Approximate values from a learned model (not simulated directly).

ML-DFT-HSE06 run on ScGaAl₂O₆ (R3, no. 146) finished: estimated Eg (direct) = 6.67 eV
ML-DFT-r2SCAN run on Pd₆SbAs₂ (C2/m, no. 12) finished: reflectance at the dip = 46.9 %
ML-DFT-r2SCAN run on Ca8La (I4/mmm) finished: stiffness coefficient c33 = 20 GPa
ML-r2SCAN+rVV10 with HSE06 band edges run on I4/mmm In(001) on Pm-3m CsPbCl3(100) (remark: this method failed a lab check) finished: p-SBH = 1.06 eV
ML-DFT-r2SCAN run on TaNbNiAg (P4mm) finished: resistivity–mean free path product (ρλ) = 12.9 ×10⁻¹⁶ Ω m²
ML-r2SCAN with HSE06 band edges run on Ag₂CdSiSe₄ (Pmn2₁, no. 31), Cd-on-Ag antisite defect, in the growth that favours it most (remark: further charges may be stable) finished: defect formation energy ΔHD,q (q = +1, EF = EV) = -0.45 eV
ML-DFT-r2SCAN run on KSn₃S₄N₃ (C2/m, no. 12) finished: estimated ∂Eg/∂(ln V) = -0.17 eV
ML-DFT-r2SCAN run on Y₂Rh₉B₆ (P6/mmm, no. 191) finished: R(450 nm) = 42.2 %
ML-DFT-r2SCAN run on Be₅NbCd₃InO₁₂ (Pm, no. 6) finished: r2SCAN band gap without spin-orbit coupling = 2.83 eV
ML-r2SCAN + SOC run on Ga₂S₃ (Pbca, no. 61) finished: valence-band spin splitting = 0.00 meV
ML-r2SCAN+U run on Sr₂CoSbO₆ (I4/mmm, no. 139) finished: stiffness coefficient c13 = 98 GPa
ML-r2SCAN+rVV10 run on KH₆C₆N₄O₅ (Pm, no. 6) finished: estimated slope of the minimum direct gap vs. ln(V/V0) = 0.65 eV
ML-DFT-r2SCAN run on HfMgGaSnPd3 (F-43m) finished: interband contribution to ε2 at 3 eV = 12.7
ML-DFT-r2SCAN run on Pd5AlGa (P4/mmm) finished: maximum plasma frequency = 5.71 eV
ML-DFT-r2SCAN run on Mg₂ZrGaSi₂Ni₃Ru₃ (F-43m, no. 216) finished: abs. cross section per particle volume (small sphere in water, 400–700 nm) = 14.1 μm²/μm³
ML-r2SCAN+rVV10 run on CaY₂HfSe₆ (Fdd2, no. 43) finished: heat capacity per unit mass at constant volume and 298 K = 0.275 J/(g K)